## Fm-3m TaN(100)/P4/nmm SrHCl(001)
ML-r²SCAN+rVV10 results
remark: this method failed a lab check
work of interfacial separation: 0.48 J/m^2

## P6_3/mmc LiNbO2(0001)/I-4 Cu2ZnSnS4(001)
ML-r²SCAN+rVV10 results
remark: this method failed a lab check
work of interfacial separation: 1.38 J/m^2

## P6/mmm AlB2(0001)/Pmmm KAuO2(001), coincidence cell 4
ML-r²SCAN+rVV10 results
remark: this method failed a lab check
work of interfacial separation: 0.42 J/m^2

## P6_3/mmc NbSe2(0001)/Cmcm TaB(010)
ML-r²SCAN+rVV10 results
remark: this method failed a lab check
work of interfacial separation: 2.90 J/m^2

## P-3m1 Co2AlSi2(0001) on P-3m1 CaZn2As2(10-11)
ML-r²SCAN+rVV10 results
remark: this method failed a lab check
work of interfacial separation: 1.05 J/m^2

## Fm-3m KBr(100)/P2_1/m TiS3(001)
ML-r²SCAN+rVV10 results
remark: this method failed a lab check
work of interfacial separation: 0.22 J/m^2

## I4_1md NbP(101)/P6_3mc BeO(11-20), coincidence cell 4
ML-r²SCAN+rVV10 results
remark: this method failed a lab check
work of interfacial separation: 0.67 J/m^2

## P6/mmm YSi2(11-20) on Fm-3m CaO(100), fit 2
ML-r²SCAN+rVV10 results
remark: this method failed a lab check
work of interfacial separation: 0.79 J/m^2